Estimates from a network trained on simulations for known or invented materials (not simulated directly)

Q: What does ML-DFT-r2SCAN give for Cd3O7Ti2 (space group No. 36)?
A: The high-frequency dielectric constant ε_∞ (r2SCAN) is 5.94.

Q: What does ML-DFT-HSE06 give for AlGaSe3 (space group No. 9)?
A: The high-frequency dielectric constant is 6.05.

Task: estimate the ML-DFT-HSE06 result for NbO5Sb (space group No. 9).
Answer: high-frequency dielectric constant 4.25

Task: estimate the ML-r2SCANh result for BaCu2SSe3Si (space group No. 8).
Answer: high-frequency dielectric constant 6.16

Task: estimate the ML-DFT-r2SCAN result for CrCsS2 (space group No. 194).
Answer: high-frequency dielectric constant ε_∞ (r2SCAN) 6.56

Task: estimate the ML-DFT-r2SCAN result for O4PrSb (space group No. 14).
Answer: high-frequency dielectric constant 4.01

Task: estimate the ML-DFT-r2SCAN result for Cs3N5O6 (space group No. 36).
Answer: high-frequency dielectric constant 2.44

Q: What does ML-DFT-r2SCAN give for K2NpO5Rb (space group No. 71)?
A: The high-frequency dielectric constant ε_∞ (r2SCAN) is 3.35.

Q: What does ML-DFT-HSE06 give for BiLaO3 (space group No. 14)?
A: The high-frequency dielectric constant is 4.53.

Q: What does ML-DFT-r2SCAN give for AlMoO4 (space group P-1)?
A: The high-frequency dielectric constant ε_∞ (r2SCAN) is 5.56.

Q: What does ML-DFT-HSE06 give for AgBi2O6V (space group No. 57)?
A: The high-frequency dielectric constant is 5.11.

Q: What does ML-DFT-r2SCAN give for Hf2MgNa2O6 (space group No. 43)?
A: The high-frequency dielectric constant ε_∞ (r2SCAN) is 3.44.

Task: estimate the ML-r2SCANh result for GaNaO6Zr2 (space group No. 15).
Answer: high-frequency dielectric constant 3.37

Q: What does ML-DFT-r2SCAN give for Ag2BaF8 (space group No. 5)?
A: The high-frequency dielectric constant is 2.86.

Q: What does ML-DFT-HSE06 give for Br6CrLi3 (space group No. 33)?
A: The high-frequency dielectric constant is 3.63.

Q: What does ML-DFT-r2SCAN give for Al2Ba2O7Sr3 (space group No. 9)?
A: The high-frequency dielectric constant is 4.24.

Task: estimate the ML-r2SCAN and HSE06 result for Cl6CrNaPd (space group No. 5).
Answer: high-frequency dielectric constant 3.68

Q: What does ML-DFT-r2SCAN give for Ca4Al6B8SO8 (space group Cmc21)?
A: The high-frequency dielectric constant ε_∞ (r2SCAN) is 5.49.

Q: What does ML-DFT-r2SCAN give for NS3Y3 (space group No. 62)?
A: The high-frequency dielectric constant is 6.16.

Task: estimate the ML-DFT-HSE06 result for MgMnTeO6 (space group P-31c).
Answer: high-frequency dielectric constant 4.29

Task: estimate the ML-DFT-r2SCAN result for MgCo2PbO6 (space group C2/m).
Answer: high-frequency dielectric constant 6.02

Q: What does ML-r2SCAN+rVV10 and HSE06 give for AgAuC4F12O12S4 (space group No. 15)?
A: The high-frequency dielectric constant is 2.56.

Q: What does ML-HSE06, on the structure from r2SCAN+U give for GeO6Sr2Ti (space group No. 225)?
A: The high-frequency dielectric constant is 4.45.

Q: What does ML-r2SCAN0 give for MgO3Ti (space group No. 62)?
A: The high-frequency dielectric constant is 4.68.